These calculated values have been blurred a little, so none is exact

compound  symmetry  system  theory  remark  result
α-Al2O3  -  pair made of a Ca-for-Al substitution and a F-for-O substitution  approximate HSE06  -  charge-state transition level (+/0) referenced to the VBM 0.59 eV
low quartz (SiO2)  -  pair made of a S-for-O substitution and an O vacancy  approximate HSE06  S_O–v_O(-2) has rearranged away from the named sites; the host may rearrange around S_O–v_O(-2)  charge-state transition level (-/2-) referenced to the VBM 7.5 eV
cubic GaAs  -  pair made of a Zn-for-Ga substitution and an As vacancy  approximate HSE06  the host may rearrange around Zn_Ga–v_As(-2)  charge-state transition level (0/2-) referenced to the VBM 1 eV
beta-Ga2O3  C2/m  C on O's site next to N on O's site  approximate HSE06  -  charge-state transition level (3+/+) referenced to the VBM 3.25 eV
diamond cubic Si  -  pair made of C on a lattice site and C on a lattice site  approximate HSE06  -  charge-state transition level (0/-) referenced to the VBM 0.24 eV
zircon-type HfSiO4  -  pair made of a Si-on-Hf antisite and a Hf vacancy  approximate HSE06  the host may rearrange around Si_Hf–v_Hf(+2); the host may rearrange around Si_Hf–v_Hf(+1)  charge-state transition level (2+/+) referenced to the VBM 1.14 eV
rhombohedral LaAlO3  R-3c  Hf on Al's site next to a vacancy of Al  approximate HSE06  the host may rearrange around Hf_Al–v_Al(+2); the host may rearrange around Hf_Al–v_Al(+1)  charge-state transition level (2+/+) referenced to the VBM 0.68 eV
wurtzite GaN  No. 186  pair made of a Sc-for-Ga substitution and a N interstitial  approximate HSE06  -  charge-state transition level (+/0) referenced to the VBM 1.97 eV